# Neural-network predictions for possibly hypothetical materials

According to ML-DFT (r2SCAN), the La5Rh14B10(001) surface [#69] has a work function of 3.16 eV.

At the ML-r²SCAN with HSE06 band edges level, carbon replacing oxygen in BaSn2O3 [#15] (in the growth that favours it most) (remark: further charges may be stable) shows a formation energy with Fermi level in mid gap of 3.90 eV.

According to ML-DFT (r2SCAN), a-Si–B–C (44 at.% Si, 37 at.% B and 19 at.% C, 2.238 g/cm3) (remark: a learned potential made the glass) has a static dielectric constant of 18.1.

At the ML-DFT (r2SCAN) level, Mg2Ti18Ge4As2Pt [#189] shows a shear modulus of 71 GPa.

According to ML-DFT (r2SCAN), Cu with Ga in solid solution (800 K) has a free energy of segregation to grain boundaries of -0.22 eV.

According to ML-DFT (r2SCAN), ThHf2N2 [R-3m] has a formation energy of -1.45 eV/atom.

At the ML-DFT (PBEsol) level, the (11-20) surface of Bi2Ge3Te6 [P63mc] shows a work function of 4.51 eV.

According to ML-r²SCAN+rVV10, Cs3As9P2 [#60] (remark: without LO-TO splitting) has a highest zone-center phonon frequency of 355 cm-1.